Learned estimates of DFT results:

ML-HSE06 hybrid DFT predicts that amorphous Ti52Si29Al19 oxide (remark: a learned potential made the glass) has an estimated band gap including tail states of 4.21 eV.
ML-HSE06 hybrid DFT predicts that amorphous Sr69Ta18Si13 oxide (remark: a learned potential made the glass) has an estimated band gap including tail states of 4.67 eV.